La3Li3Sb4 (space group I-43d) | ML-r²SCAN+rVV10 and r²SCAN | effective d33 along the optimum direction 3.6 pC/N